Learned estimates of DFT results (not simulated directly):

Rh(111) on BeAl2O4(101) (olivine structure) / ML-r2SCAN+rVV10 (remark: this method failed a lab check) / W_sep: 1.4 J/m^2
Al3Sc(111) on W-ended WC(0001) (tungsten carbide structure) / ML-r2SCAN+rVV10 (remark: this method failed a lab check) / W_sep: 4.0 J/m^2
Zr(0001)–TiO2(101) (anatase structure) interface / ML-r2SCAN+rVV10 (remark: this method failed a lab check) / W_sep: 2.6 J/m^2
Pt(111)–Sn-terminated Zr2SnC(0001) (211 MAX type) interface / ML-r2SCAN+rVV10 (remark: this method failed a lab check) / W_sep: 3.8 J/m^2
Ca(111) on RuO2(101) (rutile structure) / ML-r2SCAN+rVV10 (remark: this method failed a lab check) / W_sep: 3.9 J/m^2
W(110)–BiOCl(001) (matlockite type) interface / ML-r2SCAN+rVV10 (remark: this method failed a lab check) / W_sep: 0.7 J/m^2
Ce(001)–TaB(111) (CrB type) interface / ML-r2SCAN+rVV10 (remark: this method failed a lab check) / W_sep: 3.4 J/m^2
Ba(110)–Ti-terminated Ti2SnC(0001) (211 MAX type) interface / ML-r2SCAN+rVV10 (remark: this method failed a lab check) / W_sep: 1.9 J/m^2
Fe(110)–YF3(010) (β-YF3 type) interface / ML-r2SCAN+rVV10 (remark: this method failed a lab check) / W_sep: 0.6 J/m^2
Nb(110)–MgCO3(10−14) (calcite type) interface / ML-r2SCAN+rVV10 (remark: this method failed a lab check) / W_sep: 0.8 J/m^2
Pt(001)–MoSi2(101) (molybdenum disilicide type) interface / ML-r2SCAN+rVV10 (remark: this method failed a lab check) / W_sep: 4.8 J/m^2
Pb(111)–NaCl(001) (rock salt type) interface / ML-r2SCAN+rVV10 (remark: this method failed a lab check) / W_sep: 0.2 J/m^2
Ca(001)–Zr-terminated Zr2SnC(0001) (211 MAX type) interface / ML-r2SCAN+rVV10 (remark: this method failed a lab check) / W_sep: 1.9 J/m^2
Mg(0001) on YF3(111) (β-YF3 structure) / ML-r2SCAN+rVV10 (remark: this method failed a lab check) / W_sep: 0.5 J/m^2
NiAl(110)–LiNbO3(11−20) (lithium niobate type) interface / ML-r2SCAN+rVV10 (remark: this method failed a lab check) / W_sep: 1.1 J/m^2
Cu3Au(111)–ZnF2(110) (rutile type) interface / ML-r2SCAN+rVV10 (remark: this method failed a lab check) / W_sep: 0.7 J/m^2